ML estimates for materials that may not exist

Compound & Space group & Theory & Remark & Result \\
\hline
Mo4Cu2C & Fd-3m, #227 & ML-DFT-r2SCAN & without LO-TO splitting & ω_max(Γ) 611 cm⁻¹ \\
Pd8ZnMg2 & C2/m, #12 & ML-DFT-r2SCAN & - & E_f -0.47 eV/atom \\
amorphous Hf38Cu32Ti21Ge9 oxide & - & ML-r2SCAN with HSE06's shift & a learned potential made the glass; this method failed a lab check & estimated optical band gap (Tauc) 4.06 eV \\
Sr2BiInTe5 & Cmc21, #36 & ML-r2SCAN+rVV10 & - & m_e* 0.242 m₀ \\
K2Ir2O5 & Pbcn, #60 & ML-DFT-HSE06 & - & E_f -1.04 eV/atom \\
Be2CON2 & Pnma, #62 & ML-r2SCAN+rVV10 & - & E_f -1.35 eV/atom \\
YAu/silicon(100) stack & - & ML-r2SCAN with HSE06 band edges & this method failed a lab check & electron barrier height 0.11 eV \\
a-Si0.75Ta0.25O2.125 & - & ML-DFT-HSE06 & a learned potential made the glass & estimated gap with tail states 5.40 eV \\
Ba2AsInS5 (100) & Cmc21, #36 & ML-DFT-r2SCAN & - & surface energy γ 0.54 J/m^2 \\
K2AgClF8 & Immm, #71 & ML-DFT-HSE06 & - & estimated E_g 3.46 eV \\
P42/mnm RuO2(100) on P4132 Mo3Al2C(100) & - & ML-r2SCAN+rVV10 & this method failed a lab check & work of separation 4.01 J/m^2 \\
amorphous Si79Al14P7 oxide & - & ML-r2SCAN+rVV10 & a learned potential made the glass & mass density (ρ) 2.27 g/cm³ \\
YGa2/silicon(111) stack, with segregated Cl & - & ML-DFT-r2SCAN & - & interfacial energy 0.07 J/m^2 \\
Cu2MnPS4 & Pmn21, #31 & ML-DFT-r2SCAN & without LO-TO splitting & ω_max(Γ) 494 cm⁻¹ \\
Sc18Be3N8O4 & I4/mmm, #139 & ML-DFT-r2SCAN & - & resistivity ρ at 300 K 36.1 μΩ-cm \\
Cs2CdO2 & P21/c, #14 & ML-DFT-r2SCAN & - & compression modulus 29.2 GPa \\